# Approximate values from a learned model

orthorhombic Mg4PdSn2 (No. 65) by ML-r2SCAN → bulk modulus K 55 GPa
C–S–H glass (69 at.% C, 6 at.% S and 25 at.% H, density 2.283 g/cm³) by ML-r2SCAN+rVV10 (remark: a learned potential made the glass) → formation energy per atom (E_form) 0.30 eV atom⁻¹